crystal; symmetry; method; predicted band gap Eg [eV]
cubic KAg₃S₂ (potassium silver sulfide); Fd3̄m, No. 227; ML-r2SCAN meta-GGA; 1.86